Estimated by a model fitted to DFT

| Compound | Symmetry | Case | Functional | Remark | Result |
|---|---|---|---|---|---|
| zinc-blende CdTe | - | +1 state of N_Te bound to a nearest-neighbour Te vacancy | ML-predicted r2SCAN | - | migration barrier 1.45 eV |
| Ge | Fd-3m | Si migration by the interstitial mechanism, diamond-cubic, charge +2 | estimated HSE06 | - | migration barrier 1.03 eV |
| c-Si | - | Zr_Si-Cl_i pair | ML-HSE06 | shallow levels aren't counted | E_C − ε(+1/0) 0 eV |
| cubic GaAs | - | As_Ga-Ti_Ga pair | estimated HSE06 | - | reaction energy gain for As_Ga(+1) + Ti_Ga(0) → As_Ga–Ti_Ga(+1) 0.21 eV |
| 4H-SiC | - | nearest-neighbour configuration of the Mg_Si substitutional defect and the F interstitial | estimated HSE06 | - | stabilization energy of the pair in Mg_Si(0) + F_i(+1) → Mg_Si–F_i(+1) 1.86 eV |
| anatase (TiO2) | - | Sr_Ti-N_i complex | ML-estimated HSE06 | shallow levels aren't counted | thermodynamic charge transition level (+3/0) from the valence band 1.8 eV |
| β-Ga2O3 | - | 1NN complex of C at a site normally held by Ga with an empty Ga lattice site | estimated HSE06 | shallow levels aren't counted | position of the -1/-2 level above the VBM 1.88 eV |
| monoclinic HfO2 | - | Sn on Hf's site next to interstitial H | estimated HSE06 | - | stabilization energy of the pair in Sn_Hf(0) + H_i(+1) → Sn_Hf–H_i(+1) 0.1 eV |
| SnO2 | P42/mnm | diffusing Ta interstitials in the +4 charge state, rutile | ML-predicted r2SCAN | - | migration barrier 1.3 eV |
| wurtzite GaN | P63mc | C_Ga substitution next to a Ni atom at an interstitial site | surrogate HSE06 | shallow levels aren't counted | ε(+2/+1) − E_V 1.23 eV |
| h-BN | - | Ba atom occupying a B site paired with a missing B atom | surrogate HSE06 | - | binding energy (positive if they attract) (Fermi level at the conduction band's bottom) 0.68 eV |
| wurtzite ZnO | - | Mg-on-Zn substitution paired with a single Mg atom replacing Zn at nearest-neighbour distance | ML-HSE06 | - | binding energy (positive if they attract) (Mg_Zn(0) + Mg_Zn(0) → Mg_Zn–Mg_Zn(0)) -0.01 eV |
| tetragonal ZrO2 | - | diffusing As interstitials carrying total charge +1 | ML-r2SCAN | - | migration barrier 1.54 eV |
| HfZrO4 | Pc | Ta occupying one Hf site with a single W atom replacing Hf as its nearest neighbour, an ordered alloy | ML-predicted HSE06 | shallow levels aren't counted | +1/0 level relative to the VBM 4.56 eV |
| 2H-WSe2 | - | Ca_W-Mg_W pair | ML-estimated HSE06 | - | fixed-charge binding energy for Ca_W(0) + Mg_W(0) → Ca_W–Mg_W(0) 1.76 eV |
| InGaZnO4 | P2/m | nearest-neighbour pair of Ca on the In sublattice and substitutional B on the Zn site, an ordered alloy | estimated HSE06 | - | reaction energy gain for B_Zn(+1) + Ca_In(-1) → B_Zn–Ca_In(0) 0.52 eV |